{"formula": "InAlAs2(001)/Nb3Rh interface", "xc": "ML-r2SCAN meta-GGA", "areal energy density of the interface [J m⁻²]": 0.60}
{"formula": "AlAs(110)/Eu interface", "xc": "ML-r2SCAN meta-GGA", "areal energy density of the interface [J m⁻²]": -2.12}
{"formula": "ZnSe(001)/MgGa2 interface", "xc": "ML-r2SCAN meta-GGA", "areal energy density of the interface [J m⁻²]": -0.10}
{"formula": "H-terminated diamond(111)/Gd interface", "xc": "ML-r2SCAN meta-GGA", "areal energy density of the interface [J m⁻²]": -0.35}
{"formula": "ZnO(10-10)/LaSi2 interface", "xc": "ML-r2SCAN meta-GGA", "areal energy density of the interface [J m⁻²]": -2.70}
{"formula": "AuIn2 on Cd2SeTe(110)", "xc": "ML-r2SCAN meta-GGA", "areal energy density of the interface [J m⁻²]": 0.51}
{"formula": "β-Ga2O3(100)/TiNi interface", "xc": "ML-r2SCAN meta-GGA", "areal energy density of the interface [J m⁻²]": -3.18}
{"formula": "AlGaN2(10-10)/PtCoO2 interface", "xc": "ML-r2SCAN meta-GGA", "areal energy density of the interface [J m⁻²]": -0.74}
{"formula": "ZnO(0001)/GdSi interface", "xc": "ML-r2SCAN meta-GGA", "areal energy density of the interface [J m⁻²]": -4.18}
{"formula": "Er3Si5 on Ga2AsSb(001)", "xc": "ML-r2SCAN meta-GGA", "areal energy density of the interface [J m⁻²]": 0.17}
{"formula": "InAlP2(001)/ScAg interface", "xc": "ML-r2SCAN meta-GGA", "areal energy density of the interface [J m⁻²]": -1.07}
{"formula": "AlN(000-1)/Ta5Si3 interface", "xc": "ML-r2SCAN meta-GGA", "areal energy density of the interface [J m⁻²]": 2.82}
{"formula": "AlGaN2(000-1)/ZrIr3 interface", "xc": "ML-r2SCAN meta-GGA", "areal energy density of the interface [J m⁻²]": 1.64}
{"formula": "LaS on GaN(000-1)", "xc": "ML-r2SCAN meta-GGA", "areal energy density of the interface [J m⁻²]": 1.33}
{"formula": "diamond(001)/In interface", "xc": "ML-r2SCAN meta-GGA", "areal energy density of the interface [J m⁻²]": 4.30}
{"formula": "ErAu on InAlP2(110)", "xc": "ML-r2SCAN meta-GGA", "areal energy density of the interface [J m⁻²]": -0.34}
{"formula": "Si(110)/ScRh interface, with interfacial Se", "xc": "ML-r2SCAN meta-GGA", "areal energy density of the interface [J m⁻²]": 0.19}
{"formula": "GaN(000-1)/ReB2 interface", "xc": "ML-r2SCAN meta-GGA", "areal energy density of the interface [J m⁻²]": 2.81}
{"formula": "diamond(110)/WIr interface", "xc": "ML-r2SCAN meta-GGA", "areal energy density of the interface [J m⁻²]": 4.27}
{"formula": "ZnTe(110)/NbC interface", "xc": "ML-r2SCAN meta-GGA", "areal energy density of the interface [J m⁻²]": 1.03}
{"formula": "Mo3Ge on SiGe(110)", "xc": "ML-r2SCAN meta-GGA", "areal energy density of the interface [J m⁻²]": 1.26}
{"formula": "Hf on SiGe(001)", "xc": "ML-r2SCAN meta-GGA", "areal energy density of the interface [J m⁻²]": -0.95}
{"formula": "AlN(10-10)/CuZn interface", "xc": "ML-r2SCAN meta-GGA", "areal energy density of the interface [J m⁻²]": 2.08}
{"formula": "Si(001)/CrSi interface, with interfacial Au", "xc": "ML-r2SCAN meta-GGA", "areal energy density of the interface [J m⁻²]": 1.52}
{"formula": "InAs(001)/Nb2Se3 interface", "xc": "ML-r2SCAN meta-GGA", "areal energy density of the interface [J m⁻²]": 0.73}
{"formula": "CdSe(0001)/NiZn interface", "xc": "ML-r2SCAN meta-GGA", "areal energy density of the interface [J m⁻²]": 0.67}
{"formula": "β-Ga2O3(100)/Cr3Si interface", "xc": "ML-r2SCAN meta-GGA", "areal energy density of the interface [J m⁻²]": 1.82}
{"formula": "Ge(001)/LaRh3 interface", "xc": "ML-r2SCAN meta-GGA", "areal energy density of the interface [J m⁻²]": -0.61}
{"formula": "CdS(0001)/HfNi2Si2 interface", "xc": "ML-r2SCAN meta-GGA", "areal energy density of the interface [J m⁻²]": 0.28}
{"formula": "4H-SiC(0001)/Dy interface", "xc": "ML-r2SCAN meta-GGA", "areal energy density of the interface [J m⁻²]": 0.68}
{"formula": "Sc3Si5 on H-terminated diamond(111)", "xc": "ML-r2SCAN meta-GGA", "areal energy density of the interface [J m⁻²]": 0.27}
{"formula": "InP(110)/YZn interface", "xc": "ML-r2SCAN meta-GGA", "areal energy density of the interface [J m⁻²]": -1.56}